Estimated by a model fitted to DFT

| Formula | Theory | Work of separation [J/m²] |
|---|---|---|
| silver sulfate (011) on an AlInP2 (112) [zincblende (110)] substrate | ML-estimated r2SCAN+rVV10 | 1.57 |